ZrMnFe in No. 6 by ML-r²SCAN -> plasma frequency 2.26 eV
CaGaBH8 in No. 129 by ML-r²SCAN -> bulk modulus 25.0 GPa
CeFe2Sn2(100) slab in No. 129 by ML-r²SCAN -> work function 4.01 eV
YRuSeO6 in P-31c by ML-HSE06 -> electronic permittivity 4.86
La2ZrSe5 in No. 62 by ML-r²SCAN -> mean electron mass 0.89 m_e
BaHf4O9 in No. 150, neutral vacant O site, O-rich regime by ML-r²SCAN -> defect formation energy 6.47 eV
crystalline NbTiN2/a-ZrO2, with 4.5 O/nm² at the interface by ML-r²SCAN (remark: a learned potential made the glass) -> unrelaxed work of separation 4.70 J/m²
In0.4375Ga0.5625As0.625P0.375/In0.1875Al0.375Ga0.4375As heterojunction (substrate: GaAs(001)) by ML-HSE06 with spin–orbit coupling (remark: this method failed a lab check) -> electron barrier from the first layer into the second 0.33 eV
YCuSe2 in No. 12, T/K = 300 by ML-r²SCAN -> isotopically pure lattice thermal conductivity 2.45 W/(m K)
C9H14F5PSe in P-1 by ML-r²SCAN+rVV10 -> mean electron mass 5.2 m_e
amorphous Sn–Si–W–Zn–O (17.3 at.% Sn, 6.3 at.% Si, 5 at.% W, 4.7 at.% Zn and 66.8 at.% O) by ML-r²SCAN+rVV10 (remark: a learned potential made the glass) -> density 5.67 g/cm³
GaP (100) with a MnSi overlayer by ML-r²SCAN -> interface energy 2.08 J/m²
amorphous Zr–Ba–O–N (29.6 at.% Zr, 7.9 at.% Ba, 53.1 at.% O and 9.4 at.% N) by ML-r²SCAN+rVV10 (remark: a learned potential made the glass) -> formation energy -3.28 eV/atom
Mn5SeS4 in C2/m, Zr on Mn's site, in the growth that favours it most by ML-r²SCAN with HSE06 band edges (remark: further charges may be stable) -> formation energy with Fermi level in mid gap 0.85 eV
Ti4MnBN2 in No. 121 by ML-r²SCAN -> phonon-limited resistivity at 300 K 52 μΩ cm
PtMoO4 in No. 14, interstitial O by ML-r²SCAN with HSE06 band edges (remark: further charges may be stable) -> transition level above valence band (0/-1) 0.99 eV
La0.5Bi0.5ScO3/PbSn0.25Ti0.75O3 on Ba0.5Sr0.5TiO3(001) by an ML model of a dielectric-dependent hybrid with spin–orbit coupling (remark: this method failed a lab check) -> hole barrier from the first layer into the second -0.02 eV
Sn2SiSb in No. 166 by ML-HSE06 -> predicted band gap 0.00 eV
V2W15In2 in P4/mmm by ML-r²SCAN -> predicted band gap 0.00 eV
Sr0.5Ba0.5ZrO3/KNb0.25Ta0.75O3 heterojunction (substrate: Ba0.5Pb0.5ZrO3(001)) by an ML model of a dielectric-dependent hybrid with spin–orbit coupling (remark: this method failed a lab check) -> hole barrier from the first layer into the second -0.55 eV
CaMn2Ge2(103) slab in No. 139 by an ML model of the study of adsorption in HSE06 (starting from r²SCAN+rVV10's structures) -> adsorption energy of S by HSE06 -1.38 eV
Ba4Sr8ReOs3O32 in No. 19 by ML-r²SCAN -> mean lattice thermal conductivity with one isotope of each element at 300 K by the Boltzmann equation in r2SCAN 1.13 W/(m K)
In4Ga2Bi(001) slab in No. 65 by ML-r²SCAN -> work function 4.08 eV
Ir (100) (Fm-3m) contact to MgSe (100) (Fm-3m) by ML-r²SCAN+rVV10 with HSE06 band edges (remark: this method failed a lab check) -> electron barrier 0.31 eV